ML estimates for known or invented materials (not first-principles results):

ML-r2SCAN gives Ca2Ni3PdGe4 (P-4m2) a DOS at the Fermi level of 0.48 per eV per atom.

ML-r2SCAN gives YbLaCu2Ge4 (Amm2) a DOS at the Fermi level of 0.42 per eV per atom.

ML-r2SCAN gives Mg3Pd2Zn4 (P63/mcm) a DOS at the Fermi level of 0.27 per eV per atom.

ML-r2SCAN gives ScNiPdAu (I-4m2) a DOS at the Fermi level of 0.36 per eV per atom.

ML-r2SCAN gives Mg5Sr4Al (P4/mmm) a DOS at the Fermi level of 0.71 per eV per atom.

ML-r2SCAN gives Ni5ZnGa6 (Cmmm) a DOS at the Fermi level of 0.32 per eV per atom.

ML-r2SCAN predicts that O4W3Mo (Pmmm) has a DOS at the Fermi level of 0.26 per eV per atom.

ML-r2SCAN gives Sr3La2Zn2Ga15Cu6 (Immm) a DOS at the Fermi level of 0.29 per eV per atom.

ML-r2SCAN predicts that Ca6La6Sc9Al7Pt12 (Cmmm) has a DOS at the Fermi level of 0.69 per eV per atom.

ML-r2SCAN gives CaLa3Zn4 (P4/mmm) a DOS at the Fermi level of 0.8 per eV per atom.

ML-r2SCAN predicts that Y3Ag10Bi2Se12 (Immm) has a DOS at the Fermi level of 0.17 per eV per atom.

ML-r2SCAN+rVV10 predicts that LaSnSi2 (P4/mmm) has a DOS at the Fermi level of 0.52 per eV per atom.